At the ML-r2SCAN with HSE06 band edges level, Ag vacancy in Cs2LaAgTe8Se2 (P-3m1) (remark: further charges may be stable) shows a transition level ε(0/1-) measured from the VBM of 0.07 eV.